# Predictions of a model fitted to DFT for known or invented materials

Na2CeCl6 (space group R-3) was studied in ML-DFT-HSE06, where its predicted band-gap energy equals 3.31 eV.
Within ML-r2SCAN with HSE06's shift, Ta0.95Lu0.05O2.45 glass (remark: a learned potential made the glass; this method failed a lab check) is found to have a predicted optical gap E_opt from Tauc extrapolation of 4.68 eV.
a crystalline IrWC2 gate on a-HfO2 was studied in ML-DFT-r2SCAN (remark: a learned potential made the glass), where its W_sep (unrelaxed) equals 1.69 J m⁻².
Within ML-r2SCAN+rVV10, Zr2Zn2SiSn6O16 (space group P21/c) is found to have a predicted band-gap energy of 2.11 eV.
Within ML-r2SCAN+rVV10 with HSE06 band edges, R-3m KSmS2(10-14) on I41/a ZrGeO4(001) (remark: 4f levels left out) is found to have a ΔE_v (KSmS2 relative to ZrGeO4) of 2.70 eV.
BeAlCrSe4 (space group Imma) was studied in ML-r2SCAN+rVV10, where its incompressibility equals 83 GPa.
Within ML-r2SCAN+rVV10, silicon-boron-hydrogen glass (25 at.% Si, 68 at.% B and 7 at.% H, mass density 2.037 g cm⁻³) (remark: a learned potential made the glass) is found to have an E-modulus of 151 GPa.
Zr3In on diamond(001) was studied in ML-DFT-r2SCAN, where its interfacial energy equals 2.58 J m⁻².
Within ML-DFT-r2SCAN, Na5SbO5 (space group C2/m) is found to have a conduction-band effective mass of 0.41 mₑ.
Within ML-r2SCAN, quasi-harmonic to first order, Sb2Ra4O9 (space group P-3c1, no. 165) is found to have an average linear CTE at 300 K (r2SCAN) of 10.6 10⁻⁶/K.
Substitutional Zn on the Ge site (Zn_Ge) in strontium germanate (space group Pbca, no. 61) was studied in ML-DD-RSH-CAM (remark: further charges may be stable), where its (0/+1) defect level above the top of the valence band equals 2.60 eV.
TiNaAs(10-14) surface (space group P63/mmc, no. 194) was studied in ML-DFT-r2SCAN, where its r2SCAN E_ad(COOH) equals -2.18 eV.